Estimates, from a fitted model

Each compound, then its ML-estimated formation enthalpy [eV/at.]
Cs6Sr3As2Br18 -1.7
Fe(BiO2)2 -1.4
PtBr4 -0.36
Sr0.6Ca0.4CoO2.5 -2.2
Rb2ReBr6 -1.2
Cs2SeO3 -1.7
Ni6Te3Cl2O12 -1.2
Y5Al3 -0.46
Cu3S2Br2 -0.38
CsHo3H10 -0.56
Mg3Tc2O10 -2.1
Ta2In3PO12 -2.5
Co2Ag9P5O19 -1.6
CsC3 0.11
AgHF2 (R-3m) -1.4
Rb3TbCl6 -2.4